# ML estimates for materials that may not exist (not calculations)

| formula | functional | remark | n-type SBH [eV] |
|---|---|---|---|
| YPd3 on AlN(10-10) | ML-r²SCAN with HSE06 band edges | this method failed a lab check | 2.8 |
| HfSi2–c-BN(110) interface | ML-r²SCAN with HSE06 band edges | this method failed a lab check | 2.8 |
| Nb3Os on InAlAs2(110) | ML-r²SCAN with HSE06 band edges | this method failed a lab check | 0.5 |
| ZrNi–InAs(001) interface | ML-r²SCAN with HSE06 band edges | this method failed a lab check | -0.5 |
| C49-TiSi2 on SiGe(001) | ML-r²SCAN with HSE06 band edges | this method failed a lab check | 0.6 |
| YIr2–Si(110) interface | ML-r²SCAN with HSE06 band edges | this method failed a lab check | 0.5 |
| GdSi2–BeTe(001) interface | ML-r²SCAN with HSE06 band edges | this method failed a lab check; 4f levels left out | 1.6 |
| ScSi–AlN(10-10) interface | ML-r²SCAN with HSE06 band edges | this method failed a lab check | 2.4 |
| ReO3–H-terminated diamond(110) interface | ML-r²SCAN with HSE06 band edges | this method failed a lab check | 4.9 |
| AuPb2 on AlGaN2(000-1) | ML-r²SCAN with HSE06 band edges | this method failed a lab check | 3.0 |
| YTe–Si(001) interface | ML-r²SCAN with HSE06 band edges | this method failed a lab check | 0.3 |
| Rh2P–Ga2AsSb(001) interface | ML-r²SCAN with HSE06 band edges | this method failed a lab check | 0.2 |
| Os–H-terminated diamond(001) interface | ML-r²SCAN with HSE06 band edges | this method failed a lab check | 4.9 |
| TaPt2–Si(001) interface, with O segregation | ML-r²SCAN with HSE06 band edges | this method failed a lab check | 0.6 |
| Ta2Co on GaN(0001) | ML-r²SCAN with HSE06 band edges | this method failed a lab check | 0.5 |
| NbH2 on AlGaN2(10-10) | ML-r²SCAN with HSE06 band edges | this method failed a lab check | 1.7 |
| PdTe–ZnO(10-10) interface | ML-r²SCAN with HSE06 band edges | this method failed a lab check | 0.5 |
| TaGe2–4H-SiC(0001) interface | ML-r²SCAN with HSE06 band edges | this method failed a lab check | 1.4 |
| ScAg4–Si(110) interface, with In segregation | ML-r²SCAN with HSE06 band edges | this method failed a lab check | 0.4 |
| ScNi2–ZnO(0001) interface | ML-r²SCAN with HSE06 band edges | this method failed a lab check | -0.6 |
| HfNi2Ga–InAlP2(001) interface | ML-r²SCAN with HSE06 band edges | this method failed a lab check | 1.0 |
| Ti3Pd5–AlN(0001) interface | ML-r²SCAN with HSE06 band edges | this method failed a lab check | 2.9 |
| Zr2Si on GaSb(001) | ML-r²SCAN with HSE06 band edges | this method failed a lab check | 0.4 |
| YGe–diamond(111) interface | ML-r²SCAN with HSE06 band edges | this method failed a lab check | 4.1 |